Predictions of a model fitted to DFT for real and hypothetical materials (not first-principles results)

According to ML-r²SCAN, K2Zn(SeS3)2 (space group R-3m) has a CB1–CB2 separation of 0.35 eV.
At the ML-r²SCAN+SOC level, Mo₂W₃O₁₅ (space group #143) shows a r2SCAN band gap with spin-orbit coupling of 2.30 eV.